Surrogate-model predictions

surrogate DFT-HSE06 predicts that an O monovacancy adjacent to Ni replacing Ti in rutile titanium dioxide (P4_2/mnm) (remark: shallow levels aren't counted) has a transition level below conduction band (0/-1) of 0.18 eV.
ML-predicted DFT-HSE06 predicts that Y replacing Al adjacent to P replacing O in α-aluminum oxide (remark: shallow levels aren't counted) has a transition level below conduction band (+2/+1) of 5.93 eV.
ML-DFT-HSE06 gives the H interstitial adjacent to a substitutional Ca atom in Si (silicon) (remark: shallow levels aren't counted) a transition level below conduction band (0/-1) of 0.6 eV.
ML-estimated DFT-HSE06 predicts that P replacing Si adjacent to Ag replacing Si in 3C-silicon carbide (F-43m) (remark: shallow levels aren't counted) has a transition level below conduction band (+1/0) of 1.82 eV.
ML-estimated DFT-HSE06 gives a P monovacancy adjacent to As replacing In in InP (indium phosphide) (remark: shallow levels aren't counted) a transition level below conduction band (0/-1) of 0.13 eV.
surrogate DFT-HSE06 predicts that Mg replacing Zn adjacent to Li replacing Ga in InGaZnO4 (IGZO) (P2/m) (chemically ordered alloy) (remark: shallow levels aren't counted) has a transition level below conduction band (0/-1) of 2.22 eV.
estimated DFT-HSE06 predicts that La on Al's site next to interstitial Fe in wurtzite AlN (P63mc) (remark: shallow levels aren't counted) has a transition level below conduction band (+2/+1) of 4.21 eV.